Q: What does an ML model of the study of adsorption in HSE06+D4 (starting from r2SCAN's structures) give for the (111) surface of RhSe6I2 in P-1?
A: The adsorption energy of H by HSE06+D4 is -0.1 eV.

Task: estimate the ML-r2SCAN+rVV10 with HSE06 band edges result for the interface between CuPd(110) and rock salt-type LiF(001).
Answer: electron barrier 6.4 eV

Q: What does ML-DFT-r2SCAN give for intermetallic SrCa7Mg8Cu12 in Pmmm, orthorhombic?
A: The plasma frequency is 4.6 eV.

Q: What does ML-DFT-r2SCAN give for the (100) NaLiPd5CuAu4In20 surface in Cm, monoclinic?
A: The adsorption energy of H2O by r2SCAN is -0.7 eV.

Q: What does ML-DFT-r2SCAN give for Ag2LiRhCl6 (silver lithium rhodium chloride) in R3, rhombohedral?
A: The mean electron effective mass is 2.7 m_e.

Q: What does ML-DFT-r2SCAN give for Na2MgZnP2 (sodium magnesium zinc phosphide) in Pna21, orthorhombic?
A: The mean linear thermal expansion at 300 K is 20 ppm/K.

Q: What does ML-r2SCAN+rVV10 with HSE06 band edges give for PtSn(10-11) [P63/mmc] on top of GeTe(100) [Fm-3m] (remark: this method failed a lab check)?
A: The electron barrier is 0.4 eV.

Task: estimate the ML model of the study of adsorption in HSE06 (starting from r2SCAN+rVV10's structures) result for the (100) face of Y3GaS2 (yttrium gallium sulfide) in Immm, orthorhombic.
Answer: adsorption energy of S by HSE06 -2.1 eV

Task: estimate the ML-DFT-r2SCAN result for La8PtSb2 (lanthanum platinum antimonide) in C2/m, monoclinic.
Answer: shear modulus 18 GPa

Task: estimate the ML-r2SCAN and HSE06 result for Cs4Na2CuSi2O8 in P42/mnm.
Answer: static dielectric constant 8

Task: estimate the ML-DFT-r2SCAN result for a-TiO2-TeO2-Al2O3 (24.7 mol% TeO2 and 12.4 mol% Al2O3, balance TiO2) (remark: a learned potential made the glass).
Answer: formation energy -2.6 eV/atom

Q: What does ML-DFT-PBEsol give for Zr5Sr3O (zirconium strontium oxide) in P63/mcm, hexagonal?
A: The shear modulus is 29 GPa.

Q: What does ML-DFT-r2SCAN give for PtNiSn4 in Fmm2?
A: The formation energy is -0.2 eV/atom.

Task: estimate the ML-DFT-r2SCAN result for the a-HfO2–Au3Zn interface (remark: a learned potential made the glass).
Answer: unrelaxed work of separation 1.0 J/m²

Q: What does ML-r2SCAN+rVV10 give for Y2ScCu9Te9 (yttrium scandium copper telluride) in R3, rhombohedral?
A: The hole mass is 0.6 m_e.

Task: estimate the ML-DFT-HSE06 result for CuCaS in Pca21.
Answer: estimated band gap 0.0 eV